Surrogate-model predictions

P63/mmc Ru2B3(10-11) on P4/mmm TaRu(110) by ML-estimated r2SCAN+rVV10 => work per unit area to separate the interface into two free surfaces 5.3 J/m²
cubic CoSi(100) deposited on rhombohedral Ba3Nb2O8(0001) by ML-estimated r2SCAN+rVV10 (remark: this method failed a lab check: work of separation) => work per unit area to separate the interface into two free surfaces 0.42 J/m²
I41/amd YVO4(100) on P21/c NdCuS2(001) by ML-estimated r2SCAN+rVV10 => work per unit area to separate the interface into two free surfaces 0.81 J/m²
tetragonal BiOBr(001) deposited on β-BaCu4S3(010) by ML-estimated r2SCAN+rVV10 => work per unit area to separate the interface into two free surfaces 0.42 J/m²